Calculated results with some random noise added

approximate r2SCAN predicts that diffusing Pd interstitials, q = 0 in GeO2 (rutile) has a kinetic barrier to long-range diffusion (along [0 0 1]) of 0.43 eV.
approximate HSE06 gives N_P bound to a nearest-neighbour P vacancy, q = -1 in zinc-blende GaP a rate-limiting migration barrier (in all three dimensions) of 2.5 eV.
approximate r2SCAN predicts that the +1 state of interstitially diffusing Fe in YOF (rhombohedral, unpaired electrons: 3) has a diffusion barrier (within the (0 0 1) plane) of 2.63 eV.
approximate r2SCAN predicts that Pt migration by the vacancy mechanism in NiSi2 [Fm-3m] (fluorite-type, on Ni's site, paired with a vacancy of Ni) (remark: In r2SCAN the search met a form with two or more host atoms on other elements' sites, 3.0 eV under the path's top; The r2SCAN search in 96 sites also met a path whose top is at only about 2.9 eV) has a migration barrier (in all three dimensions) of 3.64 eV.
approximate r2SCAN gives interstitial F carrying total charge +1 in TiO2 [I41/amd] (anatase) (remark: At the highest saddle the closed shell isn't the lowest electronic state) an activation energy for migration (within the (0 0 1) plane) of 2.55 eV.
approximate r2SCAN predicts that interstitially diffusing He carrying total charge 0 in wurtzite ZnO has a migration barrier (along [0 0 1]) of 0.95 eV.